Surrogate-model predictions for possibly hypothetical materials:

crystal & space group & case & theory & remark & result \\
\hline
hexagonal CaCr$_6$Ge$_6$ & P6/mmm, #191 & (10$\bar{1}$2) facet & ML-r²SCAN & - & work function Φ 3.99 eV \\
orthorhombic RbNb$_2$O$_4$ & Pmmn, #59 & - & ML-r²SCAN & - & rigidity modulus 40.2 GPa \\
Mg$_2$Ge(110) [Fm$\bar{3}$m]/PbTe(110) [Fm$\bar{3}$m] junction & - & - & ML-r²SCAN+rVV10 with HSE06 band edges & - & valence band offset of Mg$_2$Ge with respect to PbTe 0.75 eV \\
trigonal Sr$_5$Ta$_4$O$_{15}$ & P$\bar{3}$c1, #165 & at 300 K & ML-r²SCAN & - & isotopically pure lattice thermal conductivity 2.65 W/(m K) \\
Ca3Al3NbSi2O14 & P321 & Ti on O's site, in the growth that favours it most & ML-r²SCAN with HSE06 band edges & further charges may be stable & E$_{form}$ (E$_F$ at midgap) 1.42 eV \\
monoclinic Be$_3$PSe$_3$S & Cm, #8 & V$_{Se}$, in the growth that favours it most & ML-r²SCAN with HSE06 band edges & further charges may be stable & E$_{form}$ (E$_F$ at midgap) 2.39 eV \\
cubic Hf$_2$SnO$_5$ & Im$\bar{3}$m, #229 & - & ML-r²SCAN & - & bulk elastic modulus 176 GPa \\
ScNiSi on SiGe(001) & - & - & ML-r²SCAN & - & specific interfacial energy 0.79 J m-2 \\